Read every value below as a machine-learned estimate of what the stated method would give, not as a calculation or measurement. Some random noise has been added.

Based on ML-estimated r2SCAN, the relaxed separation work (lower of the values for leaving the impurity on the film or on the substrate) for Ba(110) in contact with anti-CdI2-type Ta2C(01-11) across an interface containing an amount of C equivalent to 2.00 ML (remark: not checked against measurements) is estimated at 1.67 J/m².
Method: ML-estimated r2SCAN; property: work of separation; structure: Ir(111) on rutile-type RuO2(101) with 10.3 atoms/nm² of N where the two meet (remark: not checked against measurements); value: about 0.9 J/m².
With exchange and correlation described by ML-estimated r2SCAN, the interfacial work of separation (both surfaces relaxed, impurity retained by the one that binds it more strongly) for RuO2(110) (rutile structure) covered first with a sheet density of 1.0e15 Cr atoms per cm² and then with Ru(0001) (remark: not checked against measurements) is about 3.30 J/m².
Question: For the Mo(110)/Hf-ended SrHfO3(101) (orthorhombic perovskite structure) interface with a sheet density of 1.4e15 B atoms per cm² (remark: not checked against measurements), what is the relaxed separation work in ML-estimated r2SCAN? Answer: 1.5 J/m2.
Turning to Ti2N(111) (anti-rutile structure) coated with Bi(0001), with 3.9e14 atoms/cm² of Cl at the boundary (remark: not checked against measurements), the ML-estimated r2SCAN relaxed separation work amounts to about 0.0 J/m².
Note on Co(0001) deposited over 3.9 atoms/nm² of Si on CaF2(111) (fluorite structure) (remark: this method failed a lab check: a work of adhesion's change between two substrates): interfacial work of separation with ML-estimated r2SCAN+rVV10 is about 0.7 J/m2.
The work of separation after relaxation obtained with ML-estimated r2SCAN for the Pb(111)/NaCl(001) (rock salt structure) stack with an amount of C equivalent to 1.25 ML between the layers (remark: not checked against measurements) is 0.1 J/m2.
We report the ML-estimated r2SCAN relaxed separation work (lower of the values for leaving the impurity on the film or on the substrate) for the interface between Au(001) and HfO2(111) (baddeleyite structure) containing H impurities at 7.2e14 cm⁻² (remark: not checked against measurements) as 0.2 J/m2.
Entry for Ag(111) in contact with Ta-ended ε-TaN-type TaN(0001) across an interface containing O at 0.38 monolayer coverage (remark: not checked against measurements): ML-estimated r2SCAN relaxed work of separation (impurity left on the energetically preferred surface) = about 1.17 J/m2.
Question: For Sn(100) on MnP-type PtSi(210) with an amount of H equivalent to 1.17 ML between them (remark: not checked against measurements), what is the relaxed separation work (lower of the values for leaving the impurity on the film or on the substrate) in ML-estimated r2SCAN? Answer: 0.2 J/m2.
The table lists the ML-estimated r2SCAN+rVV10 work of separation (relaxed separated slabs minus the joined interface, per unit area, with the impurity on its preferred side) for Au(111) bonded to fluorite-type NiSi2(110) with S at a coverage of 0.64 ML in between (remark: this method has passed no lab check, and failed one on pairs that react) as about 0.7 J/m².
The ML-estimated r2SCAN+rVV10 result for the work of adhesion (energy per area to part the interface into relaxed surfaces, leaving the impurity where the energy is lower) of Pb(001) on B-ended NbB2(0001) (aluminium diboride structure) with a sheet density of 2.0e14 S atoms per cm² between them (remark: this method has passed no lab check, and failed one on pairs that react) is 1.16 J/m2.
Based on ML-estimated r2SCAN+rVV10, the relaxed work of adhesion for a film of Au(001) on IrO2(110) (rutile structure) with 1.4e15 Zr atoms per square centimetre at the interface (remark: this method has passed no lab check, and failed one on pairs that react) is estimated at 3.99 J/m2.
We report the ML-estimated r2SCAN+rVV10 relaxed work of separation (impurity left on the energetically preferred surface) for Ni(111) on bixbyite-type Y2O3(110) with H at an areal density of 3.8 nm^-2 between them (remark: this method failed a lab check: a work of adhesion's change between two substrates) as about 1.45 J/m2.
Using ML-estimated r2SCAN, we find that the relaxed adhesion energy (work per area to split the interface, minimized over which surface keeps the impurity) for the Pt(001)/HfO2(101) (tetragonal zirconia structure) stack with 2.2e14 atoms/cm² of H between the layers (remark: not checked against measurements) is 0.9 J/m2.
For the work of separation (relaxed separated slabs minus the joined interface, per unit area, with the impurity on its preferred side) of RuAl(110)/Hf-ended orthorhombic perovskite-type SrHfO3(101) with a sheet density of 6.8e14 H atoms per cm² between film and substrate (remark: not checked against measurements), ML-estimated r2SCAN yields about 1.04 J/m².
